Surrogate-model predictions

Task: estimate the ML-predicted HSE06 hybrid DFT result for interstitial nitrogen diffusion in tetragonal strontium titanate (q=+1).
Answer: migration barrier 1.15 eV

Task: estimate the estimated HSE06 hybrid DFT result for the aluminum–fluorine complex (Al_Si–F_i) in hafnon (hafnium silicate) (remark: shallow levels aren't counted).
Answer: trap level E_t − E_v (0/−1) 1.61 eV

Q: What does ML-predicted r2SCAN meta-GGA give for Zn migration by the vacancy mechanism in SiC (space group F-43m) (3C, on C's site, paired with a vacancy of C, charge +2)?
A: The migration barrier is 5.22 eV.

Q: What does ML-estimated HSE06 hybrid DFT give for the copper–niobium complex (Cu_Zr–Nb_Zr) in monoclinic zirconia (space group P2_1/c, no. 14)?
A: The E_b for (Cu_Zr–Nb_Zr)[+2] formed from Cu_Zr[+1] + Nb_Zr[+1] (isolated defects minus complex) is 0.06 eV.

Task: estimate the estimated r2SCAN meta-GGA result for Sc migration by the vacancy mechanism in TiC (space group Fm-3m) (rock-salt, on C's site, paired with a vacancy of C).
Answer: migration barrier 4.82 eV

Q: What does estimated r2SCAN meta-GGA give for interstitial chromium diffusion in fluorite-type calcium fluoride (q=+3)?
A: The migration barrier is 2.34 eV.

Task: estimate the ML-HSE06 hybrid DFT result for the nitrogen–titanium complex (N_As–Ti_Ga) in cubic gallium arsenide.
Answer: E_b for (N_As–Ti_Ga)[0] formed from N_As[0] + Ti_Ga[0] (isolated defects minus complex) 0.32 eV

Q: What does ML-HSE06 hybrid DFT give for the beryllium–vacancy complex (Be_Sc–Vac_Sc) in cubic scandium oxide (space group Ia-3, no. 206)?
A: The E_b for Fermi level at the conduction band minimum (isolated defects minus complex) is -0.3 eV.

Task: estimate the ML-estimated HSE06 hybrid DFT result for interstitial hafnium diffusion in tetragonal tin monoxide (q=+1).
Answer: migration barrier 1.34 eV

Task: estimate the surrogate HSE06 hybrid DFT result for Pd on Si's site next to interstitial Co in diamond cubic Si (space group Fd-3m).
Answer: E_b for (Pd_Si–Co_i)[0] formed from Pd_Si[−1] + Co_i[+1] (isolated defects minus complex) 0.97 eV

Q: What does ML-HSE06 hybrid DFT give for the aluminum–calcium complex (Al_Si–Ca_Si) in α-quartz silica (space group P3_221, no. 154)?
A: The E_b for (Al_Si–Ca_Si)[−3] formed from Al_Si[−1] + Ca_Si[−2] (isolated defects minus complex) is -1.99 eV.

Task: estimate the ML-HSE06 hybrid DFT result for Sc on B's site next to interstitial Na in h-BN (space group P63/mmc).
Answer: E_b for (Sc_B–Na_i)[+1] formed from Sc_B[0] + Na_i[+1] (isolated defects minus complex) 0.88 eV

Q: What does ML-r2SCAN meta-GGA give for Ru migration by the interstitial mechanism in AlAs (space group F-43m) (zinc-blende, charge +2)?
A: The migration barrier is 1.44 eV.

Q: What does surrogate HSE06 hybrid DFT give for Ga on Sn's site next to Sc on Sn's site in rutile SnO2 (space group P42/mnm) (remark: shallow levels aren't counted)?
A: The trap level E_t − E_v (−1/−2) is 1.56 eV.

Task: estimate the ML-HSE06 hybrid DFT result for the arsenic–iron complex (As_N–Fe_Si) in β-silicon nitride (remark: shallow levels aren't counted).
Answer: trap level E_t − E_v (+3/+2) 0 eV

Q: What does surrogate r2SCAN meta-GGA give for diffusion of the S_O-Vac_O complex in rhombohedral lithium tantalate (q=+2)?
A: The migration barrier is 2.05 eV.

Q: What does ML-estimated HSE06 hybrid DFT give for the iron–tellurium complex (Fe_Ga–Te_O) in beta-gallium oxide?
A: The E_b for neutral pair from neutral constituents (isolated defects minus complex) is 0.18 eV.

Q: What does ML-estimated HSE06 hybrid DFT give for Be on Ga's site next to interstitial Ga in wurtzite GaN (space group P63mc)?
A: The E_b for neutral pair from neutral constituents (isolated defects minus complex) is 5.09 eV.

Task: estimate the ML-predicted HSE06 hybrid DFT result for the magnesium–iron complex (Mg_Hf–Fe_i) in baddeleyite-type hafnium oxide.
Answer: E_b for (Mg_Hf–Fe_i)[+3] formed from Mg_Hf[0] + Fe_i[+3] (isolated defects minus complex) 1.22 eV

Task: estimate the ML-HSE06 hybrid DFT result for oxygen-site carbon next to interstitial vanadium in hexagonal germanium dioxide.
Answer: E_b for neutral pair from neutral constituents (isolated defects minus complex) 3.41 eV

Task: estimate the estimated HSE06 hybrid DFT result for the phosphorus–hydrogen complex (P_In–H_i) in monoclinic IGZO (space group P2/m, no. 10) (alloy with ordered site occupancy).
Answer: E_b for (P_In–H_i)[+1] formed from P_In[0] + H_i[+1] (isolated defects minus complex) 1.1 eV

Task: estimate the estimated HSE06 hybrid DFT result for the magnesium–manganese complex (Mg_Ti–Mn_i) in rutile titanium dioxide (remark: shallow levels aren't counted).
Answer: trap level E_t − E_v (0/−1) 2.51 eV

Q: What does ML-HSE06 hybrid DFT give for the boron–lanthanum complex (B_Al–La_Al) in 2H-aluminum nitride?
A: The E_b for Fermi level at the valence band maximum (isolated defects minus complex) is 0.42 eV.

Task: estimate the estimated HSE06 hybrid DFT result for the lanthanum–cobalt complex (La_Hf–Co_i) in monoclinic ordered Hf0.5Zr0.5O2 (space group Pc, no. 7) (alloy with ordered site occupancy).
Answer: E_b for neutral pair from neutral constituents (isolated defects minus complex) 3.88 eV

Q: What does ML-predicted r2SCAN meta-GGA give for N migration by the interstitial mechanism in InP (space group F-43m) (zinc-blende, charge +2)?
A: The migration barrier is 1.56 eV.

Q: What does ML-predicted HSE06 hybrid DFT give for Ca on Al's site next to interstitial Mn in alpha-Al2O3 (space group R-3c)?
A: The E_b for (Ca_Al–Mn_i)[0] formed from Ca_Al[−1] + Mn_i[+1] (isolated defects minus complex) is 0.71 eV.

Q: What does surrogate HSE06 hybrid DFT give for interstitial C next to interstitial vanadium (V, which isn't a vacancy) in C (space group Fd-3m)?
A: The E_b for neutral pair from neutral constituents (isolated defects minus complex) is 5.61 eV.

Q: What does ML-HSE06 hybrid DFT give for the silver–platinum complex (Ag_Si–Pt_Si) in zinc-blende Si0.5Ge0.5 (alloy with ordered site occupancy)?
A: The E_b for (Ag_Si–Pt_Si)[0] formed from Ag_Si[0] + Pt_Si[0] (isolated defects minus complex) is 0.42 eV.

Q: What does surrogate HSE06 hybrid DFT give for O on As's site next to Ta on In's site in CuAu-I ordered InGaAs2 (space group P-4m2) (an ordered alloy)?
A: The E_b for Fermi level at the conduction band minimum (isolated defects minus complex) is 0.48 eV.

Task: estimate the ML-predicted HSE06 hybrid DFT result for the lithium–silicon complex (Li_Y–Si_O) in cubic yttrium oxide (space group Ia-3, no. 206).
Answer: E_b for neutral pair from neutral constituents (isolated defects minus complex) 6.53 eV

Task: estimate the surrogate HSE06 hybrid DFT result for the sulfur–sodium complex (S_O–Na_i) in A-lanthanum oxide (remark: shallow levels aren't counted).
Answer: trap level E_t − E_v (+5/+3) 1.35 eV

Task: estimate the surrogate HSE06 hybrid DFT result for P migration by the interstitial mechanism in CdTe (space group F-43m) (zinc-blende, charge +1).
Answer: migration barrier 0.67 eV